Estimates from a network trained on simulations for real and hypothetical materials (not simulated directly):

When NbNi$_{3}$ on an InP(110) substrate is calculated with ML-r²SCAN with HSE06 band edges (remark: this method failed a lab check), the electron injection barrier is 0.33 eV.